TmPtSb (thulium platinum antimonide) (F-43m), point defect N_Sb | ML-r2SCAN with HSE06 band edges (remark: further charges may be stable; 4f levels left out) | transition level ε(0/-1) measured from the VBM: 0.14 eV